{"formula": "InAuO3", "sg": "P2_1, no. 4", "xc": "ML-PBEsol+U", "low-frequency dielectric constant": 12}
{"formula": "Ba7Cu16AlO16", "sg": "I-42m, no. 121", "xc": "ML-r²SCAN", "enthalpy of formation [eV/atom]": -1.5}
{"formula": "Bi in the Pd matrix (T = 600 K)", "xc": "ML-r²SCAN", "ΔG_seg (bulk → GB) [eV]": -0.4}
{"formula": "Y3RuCu", "sg": "Pmmn, no. 59", "xc": "ML-GGA-PBEsol", "intrinsic resistivity at 300 K [μΩ·cm]": 68}
{"formula": "Mg3La/ZnO(10-10) Schottky junction", "xc": "ML-r2SCAN with HSE06 band edges", "remark": "this method failed a lab check", "Ec − EF at the interface [eV]": -0.2}
{"formula": "amorphous Ni94O6 (at.%, density 2.232 g/cm³)", "xc": "ML-r2SCAN+rVV10", "remark": "a learned potential made the glass", "elastic modulus (E) [GPa]": 142}
{"formula": "CuBi3S2O10", "sg": "Fmm2, no. 42", "xc": "ML-HSE", "high-frequency dielectric constant ε∞": 4.2}
{"formula": "amorphous In55Hf40Sn5 oxide", "xc": "ML-r²SCAN", "remark": "a learned potential made the glass", "εs": 17}
{"formula": "LaMoO3", "sg": "R-3c, no. 167", "xc": "ML-r2SCAN+U", "hole effective mass mp* [m_0]": 2.5}
{"formula": "Sc4TePd4O12", "sg": "P-6, no. 174", "xc": "ML-r²SCAN", "bulk modulus B0 [GPa]": 163}
{"formula": "U2Ti", "sg": "P6/mmm, no. 191", "xc": "ML-r²SCAN", "plasma frequency [eV]": 3.8}
{"formula": "Sc4HfRu5", "sg": "P4/mmm, no. 123", "xc": "ML-r²SCAN", "plasma frequency [eV]": 6.5}
{"formula": "NiTe2–1L GeS interface", "xc": "ML-r2SCAN+rVV10", "rigid work of separation [J/m2]": 0.4}
{"formula": "ScZrCoCu", "sg": "F-43m", "xc": "ML-r²SCAN", "enthalpy of formation [eV/atom]": -0.2}
{"formula": "wurtz-kesterite Cu2ZnSiS4", "case": "vacancy-mediated copper self-diffusion, ion charge: 1, path: the easiest", "xc": "ML-HSE06 on a learned potential's paths", "diffusion barrier [eV]": 0.9}
{"formula": "amorphous Sb23Si8S57Te12", "xc": "ML-r2SCAN+D3", "remark": "a learned potential made the glass", "predicted band gap excluding tail states [eV]": 1.6}
{"formula": "BaCaSn6", "sg": "P4/mmm", "xc": "ML-r²SCAN", "predicted E_gap [eV]": 0.0}
{"formula": "TiS3(001) with a SrRuO3(100) overlayer", "xc": "ML-r2SCAN+rVV10 with HSE06 band edges", "remark": "this method failed a lab check", "Ec − EF at the interface [eV]": 0.2}
{"formula": "Ti2Al3Ga", "sg": "Pmm2", "xc": "ML-r²SCAN", "plasma frequency [eV]": 3.0}
{"formula": "Sc4Al2Sn6O21", "sg": "C2/c, no. 15", "xc": "ML-HSE", "low-frequency dielectric constant": 14}
{"formula": "HfAg", "sg": "P4/nmm, no. 129", "case": "(101) surface plane", "xc": "ML-r²SCAN", "surface energy σ [J/m2]": 1.9}
{"formula": "YZnAsO", "sg": "P4/nmm, no. 129", "case": "Mn_Zn center, under the most favorable growth conditions for the defect", "xc": "ML-r2SCAN with HSE06 band edges", "remark": "further charges may be stable", "E_form (EF at midgap) [eV]": -0.1}
{"formula": "DyTi4Bi3Se4O10", "sg": "Cm, no. 8", "xc": "ML-HSE", "high-frequency dielectric constant ε∞": 7.5}
{"formula": "Ta6MoN7", "sg": "P-6, no. 174", "case": "neutral V_N center, N-rich growth conditions", "xc": "ML-r²SCAN", "defect formation enthalpy ΔHf [eV]": 2.5}